Machine-learning estimates for materials that may not exist (not first-principles results)

Sb in I41/amd, dilute Te solute
functional: ML-r2SCAN
solution energy relative to the elemental solute: -0.10 eV

FePt<sub>2</sub> in No. 123, (110) surface
functional: ML-RPBE
RPBE adsorption energy of H: -0.34 eV

MgCaO<sub>2</sub> in No. 33
functional: ML-r2SCAN
remark: without LO-TO splitting
ω<sub>max</sub>(Γ): 600 cm⁻¹

titanium diantimonide in No. 140
functional: ML-r2SCAN
remark: without LO-TO splitting
ω<sub>max</sub>(Γ): 264 cm⁻¹

Zn<sub>x</sub>Mg<sub>1−x</sub>Se (x = 0.4375)/Al<sub>x</sub>Ga<sub>1−x</sub>Sb (x = 0.625) interface on a (001) InP substrate
functional: ML-HSE06 + spin-orbit coupling
remark: this method failed a lab check
VBM of Zn<sub>0.4375</sub>Mg<sub>0.5625</sub>Se relative to Al<sub>0.625</sub>Ga<sub>0.375</sub>Sb: -2.06 eV

BaZnBr<sub>4</sub> in No. 63
functional: ML-r2SCAN
κ<sub>L</sub> (avg., isotopically pure, 300 K, r2SCAN-BTE): 0.46 W/(m K)

Ge<sub>2</sub>Cu(BO<sub>3</sub>)<sub>2</sub> in No. 12
functional: ML-r2SCAN
formation energy from the elements: -1.73 eV per atom

TaTe<sub>2</sub> in bilayer form
functional: ML-r²SCAN+rVV10
remark: this method failed a lab check
work of separation: 0.413 J m⁻²

melt-quenched amorphous Zn<sub>0.47</sub>Si<sub>0.32</sub>W<sub>0.15</sub>Ti<sub>0.06</sub>O<sub>1.68</sub>
functional: ML-r²SCAN+rVV10
remark: a learned potential made the glass
density (d): 4.55 g/cm³

SV<sub>2</sub>Si<sub>4</sub> in No. 71, (101) surface
functional: ML-r2SCAN
surface energy per unit area: 1.35 J m⁻²

Ba<sub>8</sub>NiPt<sub>7</sub>Si<sub>8</sub> in No. 146, (11-20) surface
functional: ML-RPBE
RPBE adsorption energy of H: -0.43 eV

amorphous Y74Nb26 oxide
functional: ML-r²SCAN+rVV10
remark: a learned potential made the glass
tensile modulus: 110 GPa